Estimated by a model fitted to DFT

formula; space group; system; method; remark; result
α-quartz SiO2; -; complex of F substituting for O and an extra, interstitial Li atom; surrogate HSE06; shallow levels aren't counted; transition level for 0/-2 relative to the VBM 7.66 eV
SrTiO3; I4/mcm; interstitial Ni diffusion, tetragonal, charge +2; surrogate r2SCAN; -; migration barrier 1.99 eV
wurtzite GaN; P63mc; single La atom replacing Ga paired with the H interstitial at nearest-neighbour distance; ML-HSE06; shallow levels aren't counted; position of the +1/-1 level above the VBM 2.93 eV
monoclinic HfO2; P21/c; F on O's site next to interstitial Na; ML-estimated HSE06; -; binding energy for F_O(0) + Na_i(-1) → F_O–Na_i(-1) 0.62 eV
C; -; Cr in interstitial configuration with charge 0, diamond-cubic; ML-r2SCAN; -; kinetic barrier to long-range diffusion 2.79 eV
rhombohedral LaAlO3; R-3c; nearest-neighbor pair of a Ge atom occupying a La site and As in place of one Al atom; ML-predicted HSE06; -; binding energy (positive if they attract) (between neutral defects) 0.72 eV
SiGe, ordered as zinc blende (the real alloy is random); -; Cd_Si-Ga_Ge pair; ML-estimated HSE06; -; binding energy, neutral complex from neutral partners 0.48 eV
GaSb; -; interstitially diffusing Sn in the 0 charge state, zinc-blende; ML-estimated r2SCAN; -; long-range migration barrier 0.82 eV
3C-SiC; -; Ge on the Si site beside B substituting for Si; estimated HSE06; -; binding energy (positive if they attract) (between neutral defects) 0 eV
monoclinic ZrO2; -; complex of a N atom occupying an O site and a N_i interstitial; estimated HSE06; -; binding energy of the +6 complex -0.19 eV
argutite (GeO2); -; Cl at an O site paired with Ga substituting for Ge; ML-predicted HSE06; -; charge-conserving binding energy for Cl_O(+1) + Ga_Ge(-1) → Cl_O–Ga_Ge(0) 0.7 eV
germanium; -; As_Ge-Cu_i complex; ML-estimated HSE06; shallow levels aren't counted; +2/0 charge-state transition energy above the VBM 0.55 eV
cubic Sc2O3; Ia-3; Br_O-S_O complex; ML-estimated HSE06; shallow levels aren't counted; thermodynamic charge transition level (+5/+3) from the valence band 1.12 eV
wurtzite AlN; P63mc; vacancy on the nitrogen site beside a rhenium atom occupying an aluminum site; estimated HSE06; -; defect-pair binding energy for Re_Al(+2) + v_N(+2) → Re_Al–v_N(+4) -1.49 eV
diamond cubic Si; Fd-3m; single Co interstitial and the Co_i defect on neighbouring sites; ML-predicted HSE06; -; binding energy associated with Co_i(0) + Co_i(+1) → Co_i–Co_i(+1) 0.2 eV
ZrN; Fm-3m; Ga_Zr with a neighbouring V_Zr, rock-salt; ML-predicted r2SCAN; -; migration barrier 3.73 eV
YF3; Pnma; bromine hopping via vacancies, orthorhombic, on F's site, paired with a vacancy of F, charge +1; ML-estimated HSE06; -; hopping barrier for long-range diffusion 1.48 eV
β-Ga2O3; -; Ag on Ga's site next to interstitial Mn; ML-estimated HSE06; -; neutral-state association energy 5.07 eV
ZnTe; F-43m; interstitial S atoms [0], zinc-blende; ML-HSE06; -; migration barrier 0.64 eV
ZB GaAs; -; C on As's site next to Mo on Ga's site; estimated HSE06; shallow levels aren't counted; thermodynamic +1/0 level above the valence band 0.46 eV
2H-WSe2; -; As on Se's site next to Ti on W's site; ML-estimated HSE06; -; charge-conserving binding energy for As_Se(0) + Ti_W(-1) → As_Se–Ti_W(-1) 0.16 eV
Hf0.5Zr0.5O2 in hafnia's polar orthorhombic form, with Hf and Zr in alternate (001) planes; -; complex of S at a site normally held by O and one La atom in place of a host Zr atom at nearest-neighbour separation; ML-estimated HSE06; -; binding energy (positive if they attract) (La_Zr(+1) + S_O(+6) → La_Zr–S_O(+7)) 1.41 eV
zincite (ZnO); -; interstitial Zn with Zn occupying one O site as its nearest neighbour; estimated HSE06; shallow levels aren't counted; thermodynamic charge transition level (+4/+2) from the valence band 0.9 eV
rutile TiO2; P42/mnm; Co_i defect adjacent to N at an interstitial site; ML-predicted HSE06; shallow levels aren't counted; +1/0 ionization level above the VBM 2.42 eV